Provenance: each value below was estimated by a machine-learned model emulating the named method, and none was calculated or measured. Some random noise has been added.

Surrogate HSE06 | a single Fe atom replacing Si and the Ge_Si substitutional defect in adjacent positions in the Si (Fd-3m) lattice | pair stabilization energy (energy saved by combining two neutral defects into a neutral complex) | 0.1 eV
The value we adopt for the surrogate r2SCAN segregation energy (energy change on moving the dopant from inside the semiconductor to its most stable interface site) of N on a host lattice site at the TiIr/Si(110) interface (remark: an idealized interface) is -2.3 eV.
The surrogate HSE06 functional places the pairwise binding energy for one Au atom in place of a host Si atom immediately neighbouring Sn occupying one Ge site in SiGe (F-43m) (remark: all defects neutral) at 0.0 eV.
The relaxed separation energy per unit area obtained with surrogate r2SCAN+rVV10 for an interface holding a sheet density of 7.5e14 Al atoms per cm² between Ta(110) and Ta2O5(100) (B-type pentoxide structure) (remark: this method failed a lab check: a work of adhesion's change between two substrates) is 1.37 J/m².
The surrogate HSE06 result for the defect-defect binding energy of Sb on the Be sublattice in the first coordination shell of Si occupying one O site in BeO (remark: all defects neutral) is 4.82 eV.
[surrogate r2SCAN] The segregation energy (final minus initial energy as the dopant leaves the semiconductor interior for the best interface site) for the Sc_i defect located at the Ge(001)/amorphous SiO2 boundary (remark: an idealized interface; a learned potential made the glass) is -4.06 eV.
If surrogate HSE06 is used for the Au-on-Ca substitution in the first coordination shell of the Cl interstitial in CaF2 (Fm-3m), the resulting neutral-pair binding energy is 2.80 eV.
For the As-on-O substitution adjacent to an interstitial C atom in SnO2 (P42/mnm), the surrogate HSE06 binding energy (neutral pair relative to its separate neutral parts, positive if bound) is 1.2 eV.
If surrogate r2SCAN is used for one Ni atom in an interstitial position at the interface that Si(110) forms with NiSi2 (remark: an idealized interface), the resulting dopant segregation energy (positive if the dopant prefers the semiconductor interior to every interface site) is about -1.2 eV.
Question: For the Cr interstitial bound to a dopant-vacancy complex of composition C4V in Si (remark: all defects neutral), what is the interstitial-to-cluster binding energy in surrogate HSE06? Answer: about 2.22 eV.
We report the surrogate HSE06 binding energy (neutral pair relative to its separate neutral parts, positive if bound) for a pair of adjacent defects in SiGe (F-43m) comprising Be on the Si sublattice and an interstitial Fe atom as 1.48 eV.
Within surrogate HSE06, the defect binding energy (pair and separate parts all uncharged, positive means bound) for rock-salt MgO with Cl at a site normally held by O sitting right next to the C_O substitutional defect comes to 4.9 eV.
